Estimated by a model fitted to DFT

At the ML-estimated r²SCAN+rVV10 level, cubic RbCaF3 (100) deposited on tetragonal Ba2PbO4 (112) shows an ideal work of separation of 0.8 J m⁻².
According to ML-estimated r²SCAN+rVV10, P63/mmc Co(0001) on I-42d ZnCN2(110) (remark: this method failed a lab check: work of separation) has an ideal work of separation of 1 J m⁻².
At the ML-estimated r²SCAN+rVV10 level, cubic YbHg (110) deposited on tetragonal WO3 (001) (remark: this method failed a lab check: work of separation) shows an ideal work of separation of 2.1 J m⁻².
At the ML-estimated r²SCAN+rVV10 level, cubic MgSe (100) deposited on cubic Rb2Se (110) shows an ideal work of separation of 0.5 J m⁻².
According to ML-estimated r²SCAN+rVV10, CuZn(110) on Pt-ended PtCoO2(0001) (delafossite structure) (remark: this method has passed no lab check, and failed one on pairs that react) has an ideal work of separation of 4.8 J m⁻².
According to ML-estimated r²SCAN+rVV10, Sb(0001) on BaO(001) (rock salt structure) (remark: this method failed a lab check: a work of adhesion's change between two substrates) has an ideal work of separation of 0.4 J m⁻².
At the ML-estimated r²SCAN+rVV10 level, R-3m B6O(01-12) on Pnma NaMgF3(001) shows an ideal work of separation of 1.2 J m⁻².
At the ML-estimated r²SCAN+rVV10 level, rhombohedral RbYS2 (0001) deposited on tetragonal Ga2Te5 (100) shows an ideal work of separation of 0.3 J m⁻².